Q: What does ML-r2SCAN+rVV10 with HSE06 band edges give for a film of Sn(100) on ScPO4(100) (zircon type)?
A: The electron barrier is 2.01 eV.